ML-r2SCAN meta-GGA predicts that the thorium palladium phosphide ThPd2P (R3c, No. 161) has a mean ε2 over 800–2500 nm (interband only, no Drude term) of 22.
ML-r2SCAN+rVV10 shifted to the HSE06 gap predicts that the potassium zinc selenide K2ZnSe2 (Ibam, No. 72) has a long-wavelength index of refraction of 2.0.